monoclinic SrFeO (space group P2/c) | ML-DFT-r2SCAN | modulus of the electron spin polarization P(E<sub>F</sub>): 0.3 %
monoclinic Sr<sub>8</sub>Ni<sub>16</sub>Sn<sub>3</sub>GeSb<sub>12</sub> (space group Cc) | ML-r²SCAN+rVV10 | ħω of the lowest plasmon: 14.1 eV
Ca2MgSn2 (space group P4/mbm) | ML-DFT-r2SCAN | C<sub>13</sub>: 28 GPa
CaMgGe2S6 (space group C2/c) | ML-DFT-r2SCAN | hole polaron stabilization energy: 75 meV
triclinic CdZnIn<sub>4</sub>Ge<sub>2</sub>N<sub>8</sub> (space group P-1) | ML-r²SCANh, of the electrons alone, at long wavelengths | refraction index: 2.49
C12H12N2O3S (space group P-1) | ML-DFT-r2SCAN | r2SCAN band gap without spin-orbit coupling: 2.41 eV
monoclinic Rb<sub>2</sub>LaBiTe<sub>4</sub> (space group P2/m) | ML-r²SCAN+rVV10 shifted to the HSE06 gap | birefringence in the long-wavelength limit: 0.29
triclinic BaMgP<sub>2</sub>O<sub>7</sub> (space group P-1) | ML-DFT-r2SCAN | optical reflectivity at photon energies below E<sub>g</sub>: 0.0593
monoclinic ZnGa<sub>2</sub>HfS<sub>6</sub> (space group C2/m), neutral Ga-site vacancy, under gallium-rich conditions | ML-r²SCAN+rVV10 | ΔM<sub>net</sub>: 0.99 Bohr magnetons
monoclinic SrBi(CO<sub>3</sub>)<sub>2</sub> (space group C2/c) | ML-DFT-r2SCAN | real relative permittivity (n² − k²) at 633 nm: 2.1
Gd3MgO (space group Pm-3m) | ML-DFT-r2SCAN | reflectance at 633 nm: 53.5 %
triclinic Si<sub>12</sub>H<sub>34</sub>Gd<sub>2</sub>N<sub>2</sub>O<sub>26</sub>As<sub>4</sub> (space group P-1) | ML-r²SCAN+rVV10 | average sound speed v<sub>avg</sub>: 2.58 km s⁻¹
cubic LiEuIrH<sub>6</sub> (space group F-43m) | ML-DFT-r2SCAN | maximum piezoelectric energy-harvesting figure of merit (FOM): 2.25 GPa
triclinic Y<sub>2</sub>HfCo<sub>4</sub>Si<sub>2</sub>Ge (space group P1) | ML-DFT-r2SCAN | Young modulus: 198 GPa
monoclinic Rb<sub>2</sub>AgNa<sub>2</sub>S<sub>6</sub> (space group C2/m) | ML-r²SCAN+rVV10 | magnetic moment per atom: 0.001 μ_B/atom
tetragonal Zr<sub>4</sub>Hf<sub>4</sub>Mo (space group I4/mmm) | ML-DFT-r2SCAN (remark: probably metallic, and in good metals electrons carry most of the heat) | theoretical minimum κ<sub>L</sub>: 0.581 W/m·K
monoclinic PbBeSiO<sub>4</sub> (space group Cm) | ML-DFT-r2SCAN | refraction index: 1.89
cubic Pd<sub>3</sub>Ni (space group Fm-3m) | ML-DFT-r2SCAN | max. atomic moment: 1.16 Bohr magnetons
orthorhombic BaPbGeO<sub>4</sub> (space group P2<sub>1</sub>2<sub>1</sub>2<sub>1</sub>) | ML-DFT-r2SCAN | E<sub>CB2</sub> − E<sub>CB1</sub>: 0.01 eV
CsRb3Ra5As2O4 (space group P-1), at 300 K | ML-r²SCAN+rVV10 | frequency at 90% cumulative lattice thermal conductivity: 149 cm^-1
monoclinic Zr<sub>2</sub>TaS<sub>6</sub> (space group C2/m) | ML-r²SCAN+rVV10 | Debye temperature (Θ<sub>D</sub>): 266 K
cubic Fr<sub>2</sub>KLuCl<sub>6</sub> (space group Fm-3m) | ML-r²SCAN+rVV10 | estimated minimum direct band gap: 5.81 eV
orthorhombic Ba<sub>3</sub>ScAu<sub>3</sub> (space group Cmcm) | ML-DFT-r2SCAN | solar absorptivity of the opaque material: 41.8 %
tetragonal CaZn<sub>12</sub> (space group I4/mmm) | ML-DFT-r2SCAN | reflectivity at the dip: 70.9 %
monoclinic O<sub>4</sub>Ni<sub>3</sub>C<sub>5</sub> (space group C2/m) | ML-DFT-r2SCAN | C<sub>33</sub>: 91 GPa
orthorhombic RhNiAu<sub>14</sub> (space group Amm2) | ML-DFT-r2SCAN | figure of merit ρ<sub>0λ</sub>: 14.3 ×10⁻¹⁶ Ω m²
TaSbS2 (space group C2/c) | ML-DFT-r2SCAN | T<sub>lum</sub> (film thickness 10 nm): 42.2 %
rhombohedral SrSO<sub>3</sub> (space group R3m) | ML-DFT-r2SCAN | cohesive energy (E<sub>coh</sub>): 4.90 eV atom⁻¹
a-Ge<sub>20</sub>Si<sub>54</sub>Se<sub>26</sub> | ML-r²SCAN+rVV10 (remark: a learned potential made the glass) | average bond length d<sub>avg</sub>: 2.385 Å
triclinic Cu<sub>2</sub>PtSnSe<sub>4</sub> (space group P1) | ML-DFT-r2SCAN | energy of formation including the spin-orbit interaction: -0.27 eV atom⁻¹
orthorhombic Na<sub>3</sub>Sb<sub>4</sub>Te<sub>8</sub>Se (space group Pban) | ML-r²SCAN+rVV10 | absorptive part of the interband relative permittivity at 1.25 eV: 10.9
triclinic Ca<sub>2</sub>CrWB<sub>6</sub> (space group P-1) | ML-r²SCAN+U | volumetric mass density: 5.55 g/cc